Output of a DFT surrogate:

With ML-r²SCAN+rVV10, we obtain for the AgAuF<sub>4</sub>(100)/Ti<sub>2</sub>O(01-11) interface a shortest nearest-neighbor distance across the interface of 1.9 Å. Calculations on the Re(0001)/Ni<sub>3</sub>Ge(110) interface, fit 3 with ML-r²SCAN+rVV10 yield a shortest nearest-neighbor distance across the interface of 2.4 Å. With ML-r²SCAN+rVV10, we obtain for the Si(110)/c-BN(110) interface a shortest nearest-neighbor distance across the interface of 1.9 Å. With ML-r²SCAN+rVV10, we obtain for the KBr(100)/trigonal Si<sub>3</sub>N<sub>4</sub>(10-10) interface a shortest nearest-neighbor distance across the interface of 2.3 Å. Calculations on the Fe<sub>4</sub>N(110)/BAs(110) interface with ML-r²SCAN+rVV10 yield a shortest nearest-neighbor distance across the interface of 2.1 Å. Calculations on the TiC(100)/Fe<sub>3</sub>C(110) interface, fit 2 with ML-r²SCAN+rVV10 yield a shortest nearest-neighbor distance across the interface of 1.9 Å. Calculations on the BaNb<sub>4</sub>O<sub>6</sub>(001)/LaOCl(001) interface with ML-r²SCAN+rVV10 yield a shortest nearest-neighbor distance across the interface of 2.9 Å. With ML-r²SCAN+rVV10, we obtain for Fm-3m Fe3Si(111) on P4/mbm Nb3B2(100), fit 4 a shortest nearest-neighbor distance across the interface of 2.1 Å. With ML-r²SCAN+rVV10, we obtain for the Mg(0001)/ZnTe(110) interface a shortest nearest-neighbor distance across the interface of 2.7 Å. With ML-r²SCAN+rVV10, we obtain for the TbPO<sub>4</sub>(100)/GaSb(110) interface a shortest nearest-neighbor distance across the interface of 2.1 Å. With ML-r²SCAN+rVV10, we obtain for the MnPt(001)/LiAlSi(100) interface a shortest nearest-neighbor distance across the interface of 2.4 Å. Calculations on P42/mnm ZnF2(100) on I4/mmm XeF2(110) with ML-r²SCAN+rVV10 yield a shortest nearest-neighbor distance across the interface of 2.2 Å.